Task: estimate the ML-HSE06 result for F on O's site in LaGaV2O8 (space group P-3m1) (remark: further charges may be stable).
Answer: transition level above valence band (+1/0) 2.92 eV

Q: What does ML-r2SCAN with HSE06 band edges give for H on O's site in Ca4P6O19 (space group P-1) (remark: further charges may be stable)?
A: The transition level above valence band (+1/0) is 4.14 eV.

Task: estimate the ML-HSE06 result for a H interstitial defect in WYN3 (space group C2/c, No. 15) (remark: further charges may be stable).
Answer: transition level above valence band (+1/0) 2.74 eV

Q: What does ML-DD-RSH-CAM give for a Si dopant on a B site in NiSnB2O6 (space group R-3, No. 148) (remark: further charges may be stable)?
A: The transition level above valence band (+1/0) is 5.59 eV.

Q: What does ML-r2SCAN+rVV10 with HSE06 band edges give for Ge on the Lu site in LuGd2Na3Ge3Te12 (space group I-4, No. 82) (remark: further charges may be stable)?
A: The transition level above valence band (+1/0) is 0.33 eV.

Q: What does ML-DD-RSH-CAM give for O vacancy in PbHfO4 (space group P2/c) (remark: further charges may be stable)?
A: The transition level above valence band (+1/0) is 2.65 eV.

Task: estimate the ML-HSE06 result for P on the Ga site in ordered Al0.5Ga0.5P (space group P-4m2, No. 115) (remark: further charges may be stable).
Answer: transition level above valence band (+1/0) 1.40 eV

Task: estimate the ML-r2SCAN with HSE06 band edges result for interstitial Sn in SnSr2O4 (space group Imma, No. 74) (remark: further charges may be stable).
Answer: transition level above valence band (+1/0) 3.31 eV

Q: What does ML-r2SCAN with HSE06 band edges give for O vacancy in YCd3InSn6O18 (space group Cc) (remark: further charges may be stable)?
A: The transition level above valence band (+1/0) is 2.75 eV.

Q: What does ML-HSE06 give for a Si dopant on a Bi site in Bi2AcRb3S6 (space group C2/m, No. 12) (remark: further charges may be stable)?
A: The transition level above valence band (+1/0) is 2.01 eV.

Task: estimate the ML-DD-RSH-CAM result for interstitial K in UK2Se4 (space group I4/mmm, No. 139) (remark: further charges may be stable).
Answer: transition level above valence band (+1/0) 1.21 eV

Q: What does ML-r2SCAN with HSE06 band edges give for Cl on O's site in In2SnO4 (space group Pc) (remark: further charges may be stable)?
A: The transition level above valence band (+1/0) is 1.87 eV.

Q: What does ML-HSE06 give for interstitial H in Li4WO5 (space group P-1) (remark: further charges may be stable)?
A: The transition level above valence band (+1/0) is 4.00 eV.

Task: estimate the ML-HSE06 result for an As dopant on a S site in MgB2S6 (space group Cmce, No. 64) (remark: further charges may be stable).
Answer: transition level above valence band (+1/0) 0.82 eV

Q: What does ML-r2SCAN with HSE06 band edges give for a Ta dopant on an Y site in In3YO6 (space group C2, No. 5) (remark: further charges may be stable)?
A: The transition level above valence band (+1/0) is 3.14 eV.

Task: estimate the ML-HSE06 result for interstitial O in BeSrGeO4 (space group I-4, No. 82) (remark: further charges may be stable).
Answer: transition level above valence band (+1/0) 1.18 eV

Q: What does ML-HSE06 give for Te on the Al site in chalcopyrite AlLiTe2 (remark: further charges may be stable)?
A: The transition level above valence band (+1/0) is 1.06 eV.

Task: estimate the ML-DD-RSH-CAM result for a H interstitial defect in Bi2TeS2 (space group R3m, No. 160) (remark: further charges may be stable).
Answer: transition level above valence band (+1/0) 1.10 eV

Task: estimate the ML-HSE06 result for a F dopant on a Se site in Rb2Se2 (space group P-62m, No. 189) (remark: further charges may be stable).
Answer: transition level above valence band (+1/0) 0.52 eV

Task: estimate the ML-r2SCAN with HSE06 band edges result for interstitial C in C22H17N (space group C2, No. 5) (remark: further charges may be stable).
Answer: transition level above valence band (+1/0) 1.16 eV

Task: estimate the ML-r2SCAN with HSE06 band edges result for Ga on the B site in GaAg2BS4 (space group I-4, No. 82) (remark: further charges may be stable).
Answer: transition level above valence band (+1/0) 0.01 eV

Task: estimate the ML-r2SCAN with HSE06 band edges result for interstitial O in Zn3Nb2O18V4 (space group P-1, No. 2) (remark: further charges may be stable).
Answer: transition level above valence band (+1/0) 1.52 eV

Task: estimate the ML-r2SCAN with HSE06 band edges result for a P dopant on a C site in Mg2B24C (space group P-4n2, No. 118) (remark: further charges may be stable).
Answer: transition level above valence band (+1/0) 3.16 eV

Q: What does ML-r2SCAN+rVV10 with HSE06 band edges give for a Mg dopant on a Cd site in stannite-type CdCu2GeTe4 (remark: further charges may be stable)?
A: The transition level above valence band (+1/0) is 0.01 eV.